YAu/GaP(100) interface / ML-r2SCAN with HSE06 band edges (remark: this method failed a lab check) / electron barrier: 0.77 eV
NbIr3/diamond(111) interface / ML-r2SCAN with HSE06 band edges (remark: this method failed a lab check) / electron barrier: 4.32 eV
ZrRu/CdTe(001) interface / ML-r2SCAN with HSE06 band edges (remark: this method failed a lab check) / electron barrier: 0.40 eV
ScGa on AlSb(001) / ML-r2SCAN with HSE06 band edges (remark: this method failed a lab check) / electron barrier: 0.77 eV
NbAu2/CdS(0001) interface / ML-r2SCAN with HSE06 band edges (remark: this method failed a lab check) / electron barrier: -0.05 eV
WIr3/ZnSe(110) interface / ML-r2SCAN with HSE06 band edges (remark: this method failed a lab check) / electron barrier: 0.81 eV
WIr/Si(110) interface, with interfacial B / ML-r2SCAN with HSE06 band edges (remark: this method failed a lab check) / electron barrier: 0.67 eV
Pd2Ge/c-BN(001) interface / ML-r2SCAN with HSE06 band edges (remark: this method failed a lab check) / electron barrier: 3.41 eV
ZrNi/N-terminated diamond(100) interface / ML-r2SCAN with HSE06 band edges (remark: this method failed a lab check) / electron barrier: 3.53 eV
ScAg/GaAs(110) interface / ML-r2SCAN with HSE06 band edges (remark: this method failed a lab check) / electron barrier: 0.42 eV
ScRh3/4H-SiC(0001) interface / ML-r2SCAN with HSE06 band edges (remark: this method failed a lab check) / electron barrier: 1.38 eV
Ti4P3/O-terminated diamond(110) interface / ML-r2SCAN with HSE06 band edges (remark: this method failed a lab check) / electron barrier: 3.21 eV
In/3C-SiC(110) interface / ML-r2SCAN with HSE06 band edges (remark: this method failed a lab check) / electron barrier: 0.69 eV
YSn3/CdS(0001) interface / ML-r2SCAN with HSE06 band edges (remark: this method failed a lab check) / electron barrier: -0.13 eV
Zr2Ga on AlSb(001) / ML-r2SCAN with HSE06 band edges (remark: this method failed a lab check) / electron barrier: 0.92 eV
Cd/SiGe(100) interface / ML-r2SCAN with HSE06 band edges (remark: this method failed a lab check) / electron barrier: 0.88 eV
Au3In/6H-SiC(0001) interface / ML-r2SCAN with HSE06 band edges (remark: this method failed a lab check) / electron barrier: 1.29 eV
Re2P/Si(110) interface / ML-r2SCAN with HSE06 band edges (remark: this method failed a lab check) / electron barrier: 0.50 eV
ErSi on SiGe(110) / ML-r2SCAN with HSE06 band edges (remark: this method failed a lab check; 4f levels left out) / electron barrier: 0.68 eV
W5Si3/Si(111) interface, with interfacial W / ML-r2SCAN with HSE06 band edges (remark: this method failed a lab check) / electron barrier: 0.57 eV
LaB6/BAs(001) interface / ML-r2SCAN with HSE06 band edges (remark: this method failed a lab check) / electron barrier: 1.25 eV
VIr3 on ZnS(001) / ML-r2SCAN with HSE06 band edges (remark: this method failed a lab check) / electron barrier: 1.24 eV
IrGe/6H-SiC(0001) interface / ML-r2SCAN with HSE06 band edges (remark: this method failed a lab check) / electron barrier: 1.51 eV
ZrRu2 on c-BN(110) / ML-r2SCAN with HSE06 band edges (remark: this method failed a lab check) / electron barrier: 2.90 eV
RuAl/3C-SiC(110) interface / ML-r2SCAN with HSE06 band edges (remark: this method failed a lab check) / electron barrier: 0.78 eV
VNi2Ga/Ge(100) interface / ML-r2SCAN with HSE06 band edges (remark: this method failed a lab check) / electron barrier: 0.48 eV
Pd2B/Si(111) interface, with interfacial B / ML-r2SCAN with HSE06 band edges (remark: this method failed a lab check) / electron barrier: 0.77 eV
LaPt5/Ga2AsSb(110) interface / ML-r2SCAN with HSE06 band edges (remark: this method failed a lab check) / electron barrier: 0.21 eV
CuS2/GaAs(110) interface / ML-r2SCAN with HSE06 band edges (remark: this method failed a lab check) / electron barrier: 0.65 eV
HfGe/β-Ga2O3(100) interface / ML-r2SCAN with HSE06 band edges (remark: this method failed a lab check) / electron barrier: 0.12 eV
La4Rh3 on Ge(110) / ML-r2SCAN with HSE06 band edges (remark: this method failed a lab check) / electron barrier: 0.58 eV
Ta5Si3 on SiGe(110) / ML-r2SCAN with HSE06 band edges (remark: this method failed a lab check) / electron barrier: 0.64 eV